- CeCr2Ge2B (P4/mmm), (102) surface: ML-r2SCAN meta-GGA WF 3.94 eV
- InNb<sub>4</sub>Ta<sub>3</sub>C<sub>3</sub>S (R3m, no. 160): ML-r2SCAN meta-GGA intraband plasma frequency 3.57 eV
- BiAg<sub>2</sub>Pd (F-43m, no. 216), (111) surface plane: ML-r2SCAN meta-GGA WF 4.38 eV
- NdMg<sub>2</sub> (111)/SrHBr (001): ML-r²SCAN+rVV10 with HSE06 band edges (remark: this method failed a lab check; 4f levels left out) Schottky barrier Φ<sub>n</sub> 0.77 eV